# Approximate values from a learned model for known or invented materials (not simulated directly)

formula & space group & system & method & remark & result \\
\hline
PtO2 & R-3m & - & ML-r2SCAN and r2SCAN+rVV10 & - & high-frequency dielectric constant 7.23 \\
tetragonal LiAlTe$_2$ (lithium aluminum telluride) & I$\bar{4}$2d & Si atom occupying an Al lattice site & ML-DD-RSH-CAM & further charges may be stable & (-1/0) acceptor level above the valence band 2.45 eV \\
cubic Cr1 Mn2 Ti1 & Fm$\bar{3}$m & - & ML-r²SCAN & - & bulk elastic modulus 83 GPa \\
ZnThCl6 & P2/c & - & ML-r2SCAN+U+rVV10 & - & estimated electronic band gap 4.33 eV \\
amorphous Sb21Te46S33 & - & - & ML-r2SCAN+D3 & a learned potential made the glass & ΔE$_f$ -0.02 eV per atom \\
monoclinic MgV$_2$O$_6$ (magnesium metavanadate) & C2/m & (110) surface, from the bulk band edges & ML-r²SCAN & - & ionization potential 8.38 eV \\
C11H14ClNO3Se & P-1 & - & ML-r2SCAN+rVV10 & - & estimated electronic band gap 3.40 eV \\
melt-quenched amorphous Mg-S-Se (19 at.% S and 9 at.% Se, balance Mg) & - & - & ML-r2SCAN+rVV10 & a learned potential made the glass & E 48.6 GPa \\
melt-quenched amorphous SiTiAlON (22.4 at.% Si, 8.1 at.% Ti, 4.6 at.% Al, 59.1 at.% O and 5.8 at.% N) & - & - & an ML model of a learned potential & - & density ρ 2.60 g/cc \\
In0.375Ga0.625As0.375P0.625/ZnSe0.6875Te0.3125 on GaAs(110) & - & - & ML-HSE06 with spin–orbit coupling & this method failed a lab check & valence band step from ZnSe$_{0.6875}$Te$_{0.3125}$ to In$_{0.375}$Ga$_{0.625}$As$_{0.375}$P$_{0.625}$ 0.14 eV \\
monolayer InSe on Ga(010) & - & - & ML-r2SCAN+rVV10 & - & work per unit area to rigidly separate the interface 0.41 J/m^2 \\
Cu2AsPO7 & Cm & at 300 K & ML-r²SCAN & - & isotope-pure lattice thermal conductivity (LTC) 2.15 W/(m·K) \\